Estimates for ideal, clean interfaces

Compound  Functional  Remark  Result
Immm Na2PtO2(001) on Fm-3m ZrO2(110)  ML-estimated r²SCAN+rVV10  -  separation work 1.06 J m⁻²
V(110) (Im-3m) on top of PdS(101) (P42/m)  ML-estimated r²SCAN+rVV10  this method failed a lab check: work of separation  separation work 3.76 J m⁻²
Ge2Sb2Te5(0001) (P-3m1) on top of CdSe(10-10) (P63mc)  ML-estimated r²SCAN+rVV10  -  separation work 0.34 J m⁻²
NiAl(110) on CoSi(110) (FeSi structure)  ML-estimated r²SCAN+rVV10  this method has passed no lab check, and failed one on pairs that react  ideal work of separation (W_sep) 2.79 J m⁻²
BN(110) (F-43m) on top of KO(010) (Cmce)  ML-estimated r²SCAN+rVV10  -  separation work 0.52 J m⁻²
Pt2Si3(0001) (P63/mmc) on top of CoGe2(111) (Cmce)  ML-estimated r²SCAN+rVV10  -  separation work 2.04 J m⁻²
Nb2AlC(0001) (P63/mmc) on top of NbN(100) (Fm-3m)  ML-estimated r²SCAN+rVV10  -  separation work 3.47 J m⁻²
Co2MnSi(110) (Fm-3m) on top of Ga2O3(100) (C2/m)  ML-estimated r²SCAN+rVV10  this method failed a lab check: work of separation  separation work 0.93 J m⁻²
ThN(111) (Fm-3m) on top of Cu2HgGeS4(110) (I-42m)  ML-estimated r²SCAN+rVV10  this method failed a lab check: work of separation  separation work 3.12 J m⁻²
P4/mmm SrNb4O6(001) on P42/mnm CoF2(100)  ML-estimated r²SCAN+rVV10  this method failed a lab check: work of separation  separation work 1.38 J m⁻²
V3S(101) (I-42m) on top of W(110) (Im-3m)  ML-estimated r²SCAN+rVV10  -  separation work 4.57 J m⁻²
TiN(001) on a B-terminated TiB2(0001) (aluminium diboride type) substrate  ML-estimated r²SCAN+rVV10  this method has passed no lab check, and failed one on pairs that react  ideal work of separation (W_sep) 2.77 J m⁻²
Fm-3m Li2S(110) on P-43m Cu3NbS4(110)  ML-estimated r²SCAN+rVV10  -  separation work 0.82 J m⁻²
NbRh3(100) (Pm-3m) on top of TaMoN(001) (P4/nmm)  ML-estimated r²SCAN+rVV10  -  separation work 2.85 J m⁻²
Au(111) (Fm-3m) on top of Ta4AlC3(0001) (P63/mmc)  ML-estimated r²SCAN+rVV10  -  separation work 3.92 J m⁻²
CoAl(110) on a La2SiO5(100) (X1 oxyorthosilicate type) substrate  ML-estimated r²SCAN+rVV10  this method failed a lab check: a work of adhesion's change between two substrates  ideal work of separation (W_sep) 1.05 J m⁻²